Estimated by a model fitted to DFT

rhombohedral nickel(II) sulfide (11-20)/rhombohedral Zr3O(0001) interface by estimated r²SCAN+rVV10 -> work of separation (WoS) 3.82 J m⁻²
trigonal magnesium chloride (0001)/cubic MgSe2(110) interface by estimated r²SCAN+rVV10 -> work of separation (WoS) 0.16 J m⁻²